ML-r2SCAN with HSE06 band edges gives V on Y's site in KBaYSi2O7 (space group P21/c) (remark: further charges may be stable) a transition level above valence band (0/-1) of 4.51 eV.

ML-r2SCAN+rVV10 predicts that non-crystalline Se$_{0.45}$S$_{0.33}$Ge$_{0.22}$ (remark: a learned potential made the glass) has a Young's modulus of 12.2 GPa.

ML-r2SCAN+rVV10 with HSE06 band edges predicts that Hf(0001) bonded to SiO$_2$(0001) (quartz structure) has an electron barrier of 2.19 eV.

ML-HSE06 predicts that Nb$_2$WMo$_2$O$_{14}$ (space group P2) (remark: without LO-TO splitting) has a highest zone-center phonon of 1056 cm-1.

ML-r2SCAN and r2SCAN+rVV10 predicts that C$_5$H$_5$N$_2$NaS$_4$ (space group P-1) has an electronic permittivity of 3.55.

ML-r2SCAN+rVV10 with HSE06 band edges gives monolayer MoSSe (S side down) on Ti(10-11) (remark: this method failed a lab check) an electron barrier of 0.98 eV.

ML-r2SCAN+rVV10 predicts that 1L InSe contacted by Pt(111) has a unrelaxed work of separation of 0.88 J/m².

ML-r2SCAN+rVV10 predicts that trigonal CaZn$_2$As$_2$(0001) with an α-GaF$_3$(11-20) overlayer (remark: this method failed a lab check) has a work of separation of 0.53 J/m².

ML-r2SCAN gives SrSi/AlGaN$_2$(0001) an interface energy of 1.01 J/m².

ML-HSE06 predicts that Sr on the Te site (Sr$_{Te}$) in SrTe (space group Fm-3m) (remark: further charges may be stable) has a transition level above valence band (+1/0) of 2.07 eV.

ML-HSE06 gives Rb$_2$Ca$_2$(SO$_4$)$_3$ langbeinite an electronic permittivity of 2.26.

ML-r2SCAN gives the (112) MnSO$_4$ surface (space group Cmcm) an ionization potential of 6.86 eV.